Properties predicted by machine learning for real and hypothetical materials

| Compound | Symmetry | Case | Functional | Remark | E$_{vac}$ − E$_{VBM}$ [eV] |
|---|---|---|---|---|---|
| Cl$_{2}$MoO$_{6}$ (001) | P2$_{1}$ | - | ML-r²SCAN+U | - | 7.99 |
| B$_{3}$O$_{6}$Sn (011) | P$\bar{1}$ | - | ML-r²SCAN | - | 7.39 |
| Zn2BeTe3 | Cmc21 | (110) surface | ML-r²SCAN+rVV10 | - | 5.52 |
| Y2Sc4O9 | P63cm | (11-20) surface | ML-r²SCAN | - | 5.92 |
| Mn$_{6}$O$_{12}$Te (0001) | R$\bar{3}$ | - | ML-r²SCAN | - | 6.52 |
| BiLiP$_{2}$Te$_{6}$ (0001) | R$\bar{3}$ | - | ML-r²SCAN+rVV10 | - | 5.58 |
| KNdO$_{8}$S$_{2}$ (102) | P2$_{1}$/c | - | ML-r²SCAN | 4f levels left out | 7.17 |
| Ba3Cu2F12 | Pnnm | (100) surface | ML-r²SCAN | - | 7.65 |
| GeN$_{4}$Si$_{2}$ (0001) | R$\bar{3}$ | - | ML-r²SCAN | - | 5.86 |
| LiSTl (001) | P4/nmm | - | ML-r²SCAN | - | 4.22 |
| In$_{2}$O$_{7}$W$_{2}$ (10$\bar{1}$0) | P31m | - | ML-r²SCAN | - | 5.37 |
| Cd$_{3}$Cs$_{2}$Te$_{4}$ (010) | Ibam | - | ML-r²SCAN+rVV10 | - | 4.13 |